compound; theory; remark; estimated gap without tail states [eV]
amorphous As34Te51Se15 (at.%); ML-DFT-HSE06; a learned potential made the glass; 1.44
amorphous Ga4Ge52Sb14Se16S14 (at.%); ML-r2SCAN+D3; a learned potential made the glass; 1.24